Estimated by a model fitted to DFT

surrogate r2SCAN+rVV10 run on Sc2Te3 (001) [Fddd]/ZnTe (110) [F-43m] interface finished: separation work = 0.8 J/m2
surrogate r2SCAN+rVV10 run on TlBr (110) [Pm-3m]/K2PtS2 (011) [Immm] interface finished: separation work = 0.4 J/m2
surrogate r2SCAN+rVV10 run on Cmcm CaAg(001) on Pm-3m LuPd(110) finished: separation work = 1.8 J/m2
surrogate r2SCAN+rVV10 run on P4/nmm ZrSiS(001) on I4/mcm CuAl2(110) finished: separation work = 0.7 J/m2
surrogate r2SCAN+rVV10 run on InP (111)B [F-43m]/Ag2BaSnSe4 (010) [I222] interface finished: separation work = 0.8 J/m2
surrogate r2SCAN+rVV10 run on Pt3Sn (111)–ThO2 (111) interface (remark: this method failed a lab check: a work of adhesion's change between two substrates) finished: ideal work of separation (W_sep) = 1 J/m2
surrogate r2SCAN+rVV10 run on P6/mmm BaAg5(11-21) on Pnma HfSi(210) finished: separation work = 1.8 J/m2
surrogate r2SCAN+rVV10 run on SrHg (111) [Pm-3m]/PtTe2 (0001) [P-3m1] interface finished: separation work = 1.2 J/m2
surrogate r2SCAN+rVV10 run on Zr (0001)–OsO2 (110) interface (remark: this method has passed no lab check, and failed one on pairs that react) finished: ideal work of separation (W_sep) = 5.5 J/m2
surrogate r2SCAN+rVV10 run on Pnnm PtGe2(110) on I-42m Cu2CdGeSe4(001) (remark: this method failed a lab check: work of separation) finished: separation work = 0.6 J/m2
surrogate r2SCAN+rVV10 run on Zr2InN (0001) [P6_3/mmc]/Tm2O2S (0001) [P-3m1] interface (remark: this method failed a lab check: work of separation) finished: separation work = 2.7 J/m2
surrogate r2SCAN+rVV10 run on GeSe (100) [Pnma]/MgAl2Se4 (0001) [R-3m] interface finished: separation work = 0.3 J/m2
surrogate r2SCAN+rVV10 run on P21/c HfO2(10-1) on C2/m HgCdO2(11-1) finished: separation work = 1.4 J/m2
surrogate r2SCAN+rVV10 run on LaPt2 (111) [Fd-3m]/ZnGeO3 (0001) [R-3] interface (remark: this method failed a lab check: work of separation) finished: separation work = 2.2 J/m2
surrogate r2SCAN+rVV10 run on YH2 (111) [Fm-3m]/K2SiF6 (111) [Fm-3m] interface (remark: this method failed a lab check: work of separation) finished: separation work = 0.2 J/m2
surrogate r2SCAN+rVV10 run on Si3Ge (110) [P-4m2] [diamond structure (100)]/Sr2ZnN2 (001) [I4/mmm] interface finished: separation work = 2.1 J/m2
surrogate r2SCAN+rVV10 run on Cu6Sn5 (110) [C2/c]/Sb (01-15) [R-3m] interface finished: separation work = 1 J/m2
surrogate r2SCAN+rVV10 run on MoB (001) [I4_1/amd]/Ag (110) [Fm-3m] interface finished: separation work = 2.2 J/m2
surrogate r2SCAN+rVV10 run on Tl(0001) on ZrO2(210) (polar orthorhombic hafnia structure) (remark: this method failed a lab check: a work of adhesion's change between two substrates) finished: ideal work of separation (W_sep) = 0.6 J/m2
surrogate r2SCAN+rVV10 run on P21/c MoO2(010) on Pm-3m VTc(111) finished: separation work = 3.1 J/m2
surrogate r2SCAN+rVV10 run on BaAl2O4 (0001) [P6_322]/BaF2 (111) [Fm-3m] interface finished: separation work = 1.3 J/m2
surrogate r2SCAN+rVV10 run on RbLaO2 (10-14) [R-3m]/ZrO2 (100) [P4_2/nmc] interface finished: separation work = 1.6 J/m2
surrogate r2SCAN+rVV10 run on TiC (100) [Fm-3m]/ZnCr2O4 (100) [Fd-3m] interface (remark: this method failed a lab check: work of separation) finished: separation work = 1.8 J/m2
surrogate r2SCAN+rVV10 run on BaHI (001) [P4/nmm]/SrZnO2 (101) [Pnma] interface finished: separation work = 0.3 J/m2
surrogate r2SCAN+rVV10 run on TiN (100) [Fm-3m]/Ir (111) [Fm-3m] interface finished: separation work = 2.9 J/m2
surrogate r2SCAN+rVV10 run on P63/mmc Nd(0001) on P4/mmm MnPt(101) finished: separation work = 2.8 J/m2
surrogate r2SCAN+rVV10 run on PdHg (110) [P4/mmm]/PrMg2 (110) [Fd-3m] interface finished: separation work = 2.4 J/m2
surrogate r2SCAN+rVV10 run on Pm-3m MgPd(110) on Fm-3m LaMg3(110) finished: separation work = 2.1 J/m2
surrogate r2SCAN+rVV10 run on Cr (110)–PtCoO2 (11−20) interface (remark: this method has passed no lab check, and failed one on pairs that react) finished: ideal work of separation (W_sep) = 3.9 J/m2
surrogate r2SCAN+rVV10 run on Pd2Ge (10-10) [P-62m]/HfO2 (10-1) [P2_1/c] interface (remark: this method failed a lab check: work of separation) finished: separation work = 1.4 J/m2
surrogate r2SCAN+rVV10 run on Fm-3m Co2MnSn(100) on P-3m1 CaCd2P2(10-11) (remark: this method failed a lab check: work of separation) finished: separation work = 2.3 J/m2
surrogate r2SCAN+rVV10 run on Ba3MgNb2O9 (10-12) [P-3m1]/ZnSnAs2 (100) [I-42d] interface finished: separation work = 0.9 J/m2